{"compound": "Sr6TiO8", "space_group": "Fm-3m", "system": "Al on Ti's site", "method": "ML-r2SCAN with HSE06 band edges", "remark": "further charges may be stable", "trap level E_t − E_v (0/−) [eV]": 1.27}
{"compound": "Cu3AsSe3", "space_group": "No. 62", "system": "As_i center", "method": "ML-HSE06", "remark": "further charges may be stable", "trap level E_t − E_v (0/−) [eV]": 0.56}
{"compound": "potassium aluminum arsenide (K3Al2As3)", "space_group": "No. 11", "system": "Ni_Al center", "method": "ML-r2SCAN+rVV10 with HSE06 band edges", "remark": "further charges may be stable", "trap level E_t − E_v (0/−) [eV]": 0.69}
{"compound": "calcium molybdate", "space_group": "No. 88", "system": "N_O center", "method": "ML-HSE06", "remark": "further charges may be stable", "trap level E_t − E_v (0/−) [eV]": 2.25}
{"compound": "Nb3Sb2Te5", "space_group": "I-43m", "system": "N on Te's site", "method": "ML-r2SCAN with HSE06 band edges", "remark": "further charges may be stable", "trap level E_t − E_v (0/−) [eV]": 0.76}
{"compound": "yttrium carbodiimide", "space_group": "No. 12", "system": "Cu_i center", "method": "ML-r2SCAN with HSE06 band edges", "remark": "further charges may be stable", "trap level E_t − E_v (0/−) [eV]": 2.96}
{"compound": "hexagonal neodymium orthophosphate", "system": "Nd_P center", "method": "ML-r2SCAN with HSE06 band edges", "remark": "further charges may be stable; 4f levels left out", "trap level E_t − E_v (0/−) [eV]": 2.66}
{"compound": "Ca3Al2Si3O12", "space_group": "No. 230", "system": "Li_Ca center", "method": "ML-r2SCAN with HSE06 band edges", "remark": "further charges may be stable", "trap level E_t − E_v (0/−) [eV]": 1.73}
{"compound": "Rb12Zn17GeS24", "space_group": "C2", "system": "S on Rb's site", "method": "ML-r2SCAN with HSE06 band edges", "remark": "further charges may be stable", "trap level E_t − E_v (0/−) [eV]": 0.81}
{"compound": "Cu2Al2TeS3", "space_group": "No. 5", "system": "P_S center", "method": "ML-r2SCAN with HSE06 band edges", "remark": "further charges may be stable", "trap level E_t − E_v (0/−) [eV]": 0.74}
{"compound": "InGa3O6", "space_group": "P-1", "system": "N on O's site", "method": "ML-HSE06", "remark": "further charges may be stable", "trap level E_t − E_v (0/−) [eV]": 1.88}
{"compound": "indium bismuth oxide (In3BiO6)", "space_group": "No. 2", "system": "N_O center", "method": "ML-HSE06", "remark": "further charges may be stable", "trap level E_t − E_v (0/−) [eV]": 0.85}
{"compound": "RaGeF6", "space_group": "No. 166", "system": "V_F center", "method": "ML-r2SCAN with HSE06 band edges", "remark": "further charges may be stable", "trap level E_t − E_v (0/−) [eV]": 5.76}
{"compound": "hafnium disulphide", "space_group": "No. 194", "system": "Al_Hf center", "method": "ML-r2SCAN+rVV10 with HSE06 band edges", "remark": "further charges may be stable", "trap level E_t − E_v (0/−) [eV]": 0.33}
{"compound": "calcium tin oxide", "space_group": "No. 148", "system": "Cl_O center", "method": "ML-HSE06", "remark": "further charges may be stable", "trap level E_t − E_v (0/−) [eV]": 4.43}
{"compound": "MgMn2Sb2O8", "space_group": "C2/m", "system": "Sb vacancy", "method": "ML-HSE06", "remark": "further charges may be stable", "trap level E_t − E_v (0/−) [eV]": 0.85}